Surrogate-model predictions for known or invented materials:

According to ML-r²SCAN, ordered Zn$_{0.5}$Cd$_{0.5}$Se (space group P-4m2) has an electronic permittivity of 6.54. At the ML-HSE level, Zr$_{32}$O$_{9}$N$_{27}$ (space group P31m) shows an estimated band gap of 0.00 eV.